These calculated values have been blurred a little, so none is exact

When C replacing a Si atom next to a Sb atom occupying a Si site in silicon is calculated with approximate HSE06, the transition level above valence band (+1/0) is 0.79 eV. When the C_Si-C_Si pair in 4H-SiC is calculated with approximate HSE06, the binding energy in the neutral charge state is -0.27 eV. When Ca substituting for Al next to Y substituting for Al in wurtzite AlN is calculated with approximate HSE06, the fixed-charge binding energy (q = 0) is -0.31 eV. We ran approximate HSE06 on C on O's site next to Hf on Al's site in sapphire (Al2O3) and found that its fixed-charge binding energy for C_O(+2) + Hf_Al(+1) → C_O–Hf_Al(+3) is -1.11 eV. When the As_N substitutional defect and the C-on-N substitution side by side in wurtzite GaN is calculated with approximate HSE06, the binding energy with the Fermi level at mid-gap is -0.1 eV. When a complex of Mg at a Hf site and Ti replacing a Hf atom in polar orthorhombic HfO2 is calculated with approximate HSE06, the binding energy (positive if they attract) (Mg_Hf(-2) + Ti_Hf(0) → Mg_Hf–Ti_Hf(-2)) is -0.05 eV. We ran approximate HSE06 on Be at a site normally held by Ga and an interstitial H atom on neighbouring sites in β-Ga2O3 and found that its transition level above valence band (+1/0) is 0.92 eV. When a complex of an interstitial F atom and substitutional P on the Si site at nearest-neighbour separation in α-quartz SiO2 is calculated with approximate HSE06 (remark: F_i(+1) can rearrange into a lower defect; F_i can rearrange into a lower defect), the binding energy (Fermi level at the valence band's top) is -0.71 eV. We ran approximate r2SCAN on the interstitial F atom carrying total charge -1 in HfZrO4 (space group Pc) (ordered ferroelectric) and found that its long-range migration barrier (along [0 0 1]) is 0.71 eV.